Q: What does ML-r2SCAN+D3 give for amorphous As61Ge14Ga6Te19 (remark: a learned potential made the glass)?
A: The estimated energy gap excluding band tails is 1.21 eV.

Q: What does ML-r2SCAN give for amorphous Si0.73Ta0.22La0.05O1.54N0.36 (remark: a learned potential made the glass)?
A: The estimated gap with tail states is 2.73 eV.

Task: estimate the ML-HSE06 result for amorphous Al65Si27Sc8 oxide (remark: a learned potential made the glass).
Answer: estimated gap with tail states 5.55 eV

Task: estimate the ML-r2SCAN result for amorphous Si67Cu26Hf7 oxynitride with 9% N (remark: a learned potential made the glass).
Answer: estimated gap with tail states 2.88 eV

Task: estimate the ML-HSE06 result for amorphous Si0.53Mg0.47O1.375N0.103 (remark: a learned potential made the glass).
Answer: estimated gap with tail states 4.74 eV

Q: What does ML-r2SCAN give for amorphous Si54Ta34Mg12 oxide (remark: a learned potential made the glass)?
A: The estimated gap with tail states is 3.84 eV.

Q: What does ML-r2SCAN+D3 give for amorphous Ge44S47Se9 (remark: a learned potential made the glass)?
A: The estimated energy gap excluding band tails is 1.87 eV.

Task: estimate the ML-r2SCAN result for amorphous Si92Ta8 oxynitride with 35% N (remark: a learned potential made the glass).
Answer: estimated gap with tail states 2.53 eV

Q: What does ML-HSE06 give for amorphous Ge8Si19S73 (remark: a learned potential made the glass)?
A: The estimated energy gap excluding band tails is 3.43 eV.

Q: What does ML-HSE06 give for amorphous La0.69Si0.25Ta0.06O1.225N0.306 (remark: a learned potential made the glass)?
A: The estimated gap with tail states is 4.07 eV.

Task: estimate the ML-HSE06 result for amorphous 58Al2O3·25Sc2O3·17Ta2O5 (remark: a learned potential made the glass).
Answer: estimated gap with tail states 5.16 eV

Task: estimate the ML-HSE06 result for amorphous Al52Si39V9 oxide (remark: a learned potential made the glass).
Answer: estimated gap with tail states 4.52 eV

Q: What does ML-HSE06 give for amorphous 37.5Y2O3·18.8Ta2O5·34.4SiO2·9.4TiO2 (remark: a learned potential made the glass)?
A: The estimated gap with tail states is 4.87 eV.

Task: estimate the ML-HSE06 result for amorphous As29Sb13S58 (remark: a learned potential made the glass).
Answer: estimated energy gap excluding band tails 2.49 eV

Q: What does ML-HSE06 give for amorphous Ga5Ge38Sb25Se32 (remark: a learned potential made the glass)?
A: The estimated energy gap excluding band tails is 1.45 eV.

Task: estimate the ML-r2SCAN+D3 result for amorphous Si13Sb18Te34Se35 (remark: a learned potential made the glass).
Answer: estimated energy gap excluding band tails 1.38 eV

Q: What does ML-r2SCAN+D3 give for amorphous Ge14Si23S63 (remark: a learned potential made the glass)?
A: The estimated energy gap excluding band tails is 2.60 eV.

Task: estimate the ML-r2SCAN result for amorphous Al0.71Si0.2Sr0.09O1.419N0.091 (remark: a learned potential made the glass).
Answer: estimated gap with tail states 3.74 eV

Q: What does ML-r2SCAN give for amorphous S73La27 oxide (remark: a learned potential made the glass)?
A: The estimated gap with tail states is 4.14 eV.

Task: estimate the ML-HSE06 result for amorphous Ga0.83Sc0.17O0.75N0.5 (remark: a learned potential made the glass).
Answer: estimated gap with tail states 3.23 eV

Q: What does ML-r2SCAN+D3 give for amorphous Hg6Mg5Sb13Se76 (remark: a learned potential made the glass)?
A: The estimated energy gap excluding band tails is 1.21 eV.

Q: What does ML-r2SCAN+D3 give for amorphous Sb7Te78Se15 (remark: a learned potential made the glass)?
A: The estimated energy gap excluding band tails is 0.86 eV.

Task: estimate the ML-HSE06 result for amorphous Al56Ta32Ga12 oxide (remark: a learned potential made the glass).
Answer: estimated gap with tail states 4.98 eV

Task: estimate the ML-r2SCAN result for amorphous Si74Al26 oxide (remark: a learned potential made the glass).
Answer: estimated gap with tail states 4.89 eV

Task: estimate the ML-HSE06 result for amorphous Ga12Ge23S65 (remark: a learned potential made the glass).
Answer: estimated energy gap excluding band tails 2.84 eV

Task: estimate the ML-r2SCAN+D3 result for amorphous Si23As29Se48 (remark: a learned potential made the glass).
Answer: estimated energy gap excluding band tails 1.96 eV

Q: What does ML-r2SCAN give for amorphous Al0.51Si0.39La0.1O1.453N0.161 (remark: a learned potential made the glass)?
A: The estimated gap with tail states is 3.61 eV.

Q: What does ML-r2SCAN+D3 give for amorphous Ga16Ge26Te38S20 (remark: a learned potential made the glass)?
A: The estimated energy gap excluding band tails is 1.24 eV.

Task: estimate the ML-HSE06 result for amorphous Ge17As7Sb10Se66 (remark: a learned potential made the glass).
Answer: estimated energy gap excluding band tails 2.26 eV

Task: estimate the ML-r2SCAN+D3 result for amorphous Si7As37Sb3S53 (remark: a learned potential made the glass).
Answer: estimated energy gap excluding band tails 2.06 eV

Q: What does ML-r2SCAN+D3 give for amorphous As10Te34Se50S6 (remark: a learned potential made the glass)?
A: The estimated energy gap excluding band tails is 1.20 eV.

Q: What does ML-HSE06 give for amorphous Si0.93Ga0.07O1.196N0.513 (remark: a learned potential made the glass)?
A: The estimated gap with tail states is 4.58 eV.